# Values estimated by a neural network for known or invented materials (not simulated directly)

ML-r²SCAN with HSE06's shift run on amorphous Si0.62Al0.29Zr0.09O1.3N0.37 (remark: a learned potential made the glass; this method failed a lab check) finished: RI at 633 nm = 1.721
ML-r²SCAN with HSE06's shift run on amorphous ZrO2-HfO2-Al2O3 (molar ratio 59.5:32.4:8.1) (remark: a learned potential made the glass; this method failed a lab check) finished: RI at 633 nm = 2.106
ML-r²SCAN with HSE06's shift run on amorphous Hf49Ti24Al14Sc13 oxide (remark: a learned potential made the glass; this method failed a lab check) finished: RI at 633 nm = 2.119
ML-r²SCAN with HSE06's shift run on amorphous Si0.78Al0.22O0.44N0.97 (remark: a learned potential made the glass; this method failed a lab check) finished: RI at 633 nm = 1.900